ML-r²SCAN+rVV10 gives Bi(0001) on Ni2Si(210) (Co2Si structure) (remark: this method failed a lab check) an interface separation energy of 1.2 J/m².
ML-r2SCAN predicts that Au9ZnAlLa5 [#10] has an estimated band gap of 0.0 eV.
ML-r2SCAN gives a film of AuSb2 on ZnO(000-1) an interface energy E_int of 1.1 J/m².
ML-GW (G₀W₀@r²SCAN) predicts that CdMgLi4Si2O8 [#8] has an estimated band gap of 6.4 eV.
ML-r2SCAN gives a (001) slab of Ir3YSi2 [#74] a vacuum work function of 3.8 eV.
ML-r²SCAN+rVV10 predicts that Cu3CaO4 [#221] has a bulk modulus B of 163 GPa.
ML-r²SCAN and r²SCAN+rVV10 gives PbNaI3 [#62] an ε(0) of 15.
ML-r2SCAN gives MgGaBr5 [C2221] a CBM effective mass of 0.5 m_0.
ML-HSE06 gives an Al-on-Ti substitution in titanium dioxide (TiO2) [#60] (remark: further charges may be stable) a (-1/0) acceptor level above the valence band of 0.7 eV.
ML-r2SCAN gives CaLa12Si2P4Rh2S33 [#2] an effective hole mass of 6 m_0.
ML-r2SCAN predicts that the V3Ca/a-ZrO2 interface (remark: a learned potential made the glass; this method failed a lab check) has an effective work function (EWF) of 3.6 eV.
ML-r2SCAN predicts that ScBiSr2O6 [#14] has an effective hole mass of 4 m_0.
ML-r2SCAN predicts that AgZr3Mn3Te2 [#189] has a plasma frequency ω_p of 2.3 eV.
ML-DD-RSH-CAM gives an O self-interstitial in Mg3Al2O6 [#167] (remark: further charges may be stable) a (-1/0) acceptor level above the valence band of 4.8 eV.
ML-r²SCAN+rVV10 with HSE06 band edges predicts that the 1L ZrSe2/Hf(10-10) interface (remark: this method failed a lab check) has an electron barrier height of 0.4 eV.
ML-r2SCAN gives the (110) surface of VCo4 [C2/c] a surface energy γ of 2.7 J/m².